Properties predicted by machine learning for known or invented materials (not simulated directly):

Compound	Space group	Case	Method	Remark	Result
phosphorus (P)	R-3m, #166	dilute Zr solute	ML-r2SCAN+rVV10	-	solution energy relative to the elemental solute -0.97 eV
ZnScGaO4	P4_122, #91	-	ML-DFT-r2SCAN	-	shear modulus 78 GPa
non-crystalline Mo–Co–Ni (55 at.% Mo, 28 at.% Co and 17 at.% Ni)	-	-	ML-DFT-r2SCAN	a learned potential made the glass; the modulus is about 15% above a fully relaxed glass's	Young's modulus of elasticity 166 GPa
YAs on GaN(000-1)	-	-	ML-DFT-r2SCAN	-	specific interface energy γi 1.55 J/m^2
Zr3Ag2Al2(112)	I4/mmm, #139	-	ML-DFT-r2SCAN	-	E_vac − EF 3.92 eV
BaZnCo7Cu7Pt48	P1, #1	-	ML-DFT-r2SCAN	-	predicted Eg 0.00 eV
AuCu deposited on GaP(001)	-	-	ML-r2SCAN with HSE06 band edges	this method failed a lab check	φBn 1.36 eV
Si1−xGex (x = 0.71875)/Ge heterojunction, (001) orientation, at the in-plane lattice constant of Si0.9375Sn0.0625	-	-	ML-HSE06 + SOC	this method failed a lab check	CBO (Ge relative to Si0.28125Ge0.71875) 0.12 eV
ferric molybdate (Fe2Mo3O12)	P2_1/c, #14	Ge_O defect	an ML model of the study of a defect (r2SCAN, against HSE06's band edges, with one trapped carrier's self-interaction removed)	further charges may be stable	ΔEf of the defect at midgap under optimal growth conditions for its formation 3.19 eV
In0.5625Al0.1875Ga0.25As/InxAl1−xAs (x = 0.5) heterojunction, (110) orientation, at the in-plane lattice constant of InAs0.125P0.875	-	-	ML-HSE06 + SOC	this method failed a lab check	CBO (In0.5Al0.5As relative to In0.5625Al0.1875Ga0.25As) 0.34 eV
SrAlGaC2	P-3m1	-	ML-DFT-r2SCAN	-	effective mass of electrons 0.33 mₑ
glassy Ti-O-N (N/(N+O) = 0.22)	-	-	ML-DFT-r2SCAN	a learned potential made the glass	static dielectric constant 35.3
Ra3SrS4	Cmmm, #65	at 300 K	ML-r2SCAN+rVV10	-	monoisotopic lattice thermal conductivity 3.4 W/m·K
LaCoZn2Ga	P4/mmm, #123	-	ML-DFT-r2SCAN	-	unscreened plasma frequency 2.93 eV
In0.375Al0.625As0.4375Sb0.5625/AlAs heterojunction, (001) orientation, at the in-plane lattice constant of GaAs	-	-	ML-HSE06 + SOC	this method failed a lab check	VBO (In0.375Al0.625As0.4375Sb0.5625 relative to AlAs) 1.21 eV
amorphous SiO2/HfO2 with an oxide layer of 75% Dy and 25% Ra	-	-	ML-DFT-r2SCAN	a learned potential made the glass; this method failed a lab check; the HfO2 is largely crystalline	threshold voltage shift -0.604 V
AgInGeSe4	I-4, #82	Ge_In defect	ML-r2SCAN+rVV10 with HSE06 band edges	further charges may be stable	(0/-1) acceptor level above the valence band 1.48 eV
glassy As–S (5 at.% As and 95 at.% S)	-	-	ML-r2SCAN+D3	a learned potential made the glass	predicted bandgap without tail states 2.51 eV
Sr3CaBi2O9	P-1, #2	-	ML-DFT-r2SCAN	-	static dielectric constant ε0 17.9
La3Sc2Ga3O12	Ia-3d	-	ML-DFT-r2SCAN	-	static dielectric constant ε0 14.7
CdxMg1−xS (x = 0.25)/Al0.625Ga0.375As0.4375P0.5625 heterojunction, (001) orientation, at the in-plane lattice constant of InP	-	-	ML-HSE06 + SOC	this method failed a lab check	CBO (Al0.625Ga0.375As0.4375P0.5625 relative to Cd0.25Mg0.75S) -0.21 eV
Ta(110) bonded to corundum-type In2O3(01−12)	-	-	ML-r2SCAN+rVV10	this method failed a lab check	work of separation 3.61 J/m^2
Ba2Pd(AsO4)2(001)	C2/m, #12	from the bulk band edges	ML-DFT-HSE06	-	ionization potential (IP) 6.63 eV
Y2BeSi2(111)	P4/mbm, #127	-	ML-RPBE	-	H adsorption energy (RPBE) -0.76 eV